{"formula": "Rh(111) on LaPO4(001) (monazite structure)", "xc": "ML-r2SCAN+rVV10 with HSE06 band edges", "electron barrier [eV]": 3.67}
{"formula": "Bi(0001) on Ta3N5(110) (pseudobrookite structure)", "xc": "ML-r2SCAN+rVV10 with HSE06 band edges", "electron barrier [eV]": 0.46}
{"formula": "Re(0001) coating on Na₂O(111)", "xc": "ML-r2SCAN+rVV10 with HSE06 band edges", "electron barrier [eV]": 2.60}
{"formula": "Bi(0001) coating on ZnO(11−20)", "xc": "ML-r2SCAN+rVV10 with HSE06 band edges", "electron barrier [eV]": 0.29}
{"formula": "CuZn(110) coating on polar orthorhombic hafnia-type ZrO₂(210)", "xc": "ML-r2SCAN+rVV10 with HSE06 band edges", "electron barrier [eV]": 1.96}
{"formula": "Ni(111) coating on LaGaO₃(010)", "xc": "ML-r2SCAN+rVV10 with HSE06 band edges", "electron barrier [eV]": 2.88}
{"formula": "Ni(001) coating on LaOBr(001)", "xc": "ML-r2SCAN+rVV10 with HSE06 band edges", "electron barrier [eV]": 1.42}
{"formula": "Ir(111) coating on MgF₂(110)", "xc": "ML-r2SCAN+rVV10 with HSE06 band edges", "electron barrier [eV]": 3.59}
{"formula": "Al(001) coating on baddeleyite-type ZrO₂(111)", "xc": "ML-r2SCAN+rVV10 with HSE06 band edges", "electron barrier [eV]": 0.95}
{"formula": "Ni(001) coating on BaO-terminated BaSnO₃(001)", "xc": "ML-r2SCAN+rVV10 with HSE06 band edges", "electron barrier [eV]": -0.28}
{"formula": "Mo(110) on GaN(11−20) (wurtzite structure)", "xc": "ML-r2SCAN+rVV10 with HSE06 band edges", "electron barrier [eV]": 1.01}
{"formula": "Ga(010) coating on baddeleyite-type HfO₂(−111)", "xc": "ML-r2SCAN+rVV10 with HSE06 band edges", "electron barrier [eV]": 1.88}